ML estimates

We ran ML-r2SCAN+U and HSE06 on MnSb2O6Te in #15 and found that its static εr is 16.2.
When Fe2PdO5 in #15 is calculated with ML-r2SCAN+U and HSE06, the static εr is 18.7.
When Ca6MnIn(BO3)6 in #2 is calculated with ML-r2SCAN+U and HSE06, the static εr is 10.1.
We ran ML-r2SCAN+U and HSE06 on Ba2FeInO5 in Imma and found that its static εr is 17.8.
When C8H7BrO2 in #4 is calculated with ML-r2SCANh, the static εr is 3.88.
We ran ML-r2SCAN and r2SCAN+rVV10 on Ta2AsS10 in P21212 and found that its static εr is 6.01.
We ran ML-r2SCAN, with HSE06's ε∞ on Ta5(NH2)N8 in C2/m and found that its static εr is 29.9.
We ran ML-r2SCAN+U and HSE06 on LiCrF6 in #5 and found that its static εr is 6.8.
We ran ML-r2SCANh on SrTaO2P in #9 and found that its static εr is 35.4.
When Sr2ClO2F in #148 is calculated with ML-r2SCAN, the static εr is 7.3.
When NiSi6O13 in #2 is calculated with ML-r2SCANh, the static εr is 4.13.
We ran ML-r2SCAN+U and HSE06 on Cu3Al4O8 in #14 and found that its static εr is 10.8.
We ran ML-PBEsol+U on Zr5Ti5In4O22 in #10 and found that its static εr is 36.7.
When K2Zn3Te4 in #6 is calculated with ML-r2SCAN+rVV10, the static εr is 10.4.
We ran ML-r2SCAN on Al6As4O15 in #2 and found that its static εr is 6.7.
When HgZn3Te4 in #215 is calculated with ML-r2SCAN, the static εr is 12.7.